Surrogate-model predictions

ML-r2SCAN+rVV10 run on rhombohedral PdCoO2(01-12) on a tetragonal Cu2HgGeS4(110) substrate (remark: this method failed a lab check: work of separation) finished: work of separation = 0.9 J/m²